Estimates, from a fitted model

# ML-estimated elastic constant C44 [GPa]; ML-estimated Debye temperature [kelvins]; ML-estimated formation enthalpy [eV/atom]; ML-estimated volume per atom [Å³]
V₂₃Co₅₄Si₂₃ (space group Pm3̄m, No. 221) | 127, 456, -0.44, 11.5
GaNaSe₂ (space group R3̄m, No. 166) | 17.1, 226, -1.03, 23
KCl0.57Br0.43 | 6.1, 199, -2.17, 33
BaF3Na | 28.7, 352, -3.71, 15.6
Zn₀.₇₄Fe₀.₁₈Mg₀.₀₈Al₁.₅Ga₀.₅O₄ | 123, 691, -2.83, 9.8
AlSi₀.₉₄₉₄Ge₀.₀₆₀₆ (space group Fm3̄m, No. 225) | 43.0, 477, -0.02, 18.0
selenium hexafluoride (SeF₆) | 2.46, 152, -1.62, 14.8
TaNbSe | 36.4, 273, -0.59, 18.5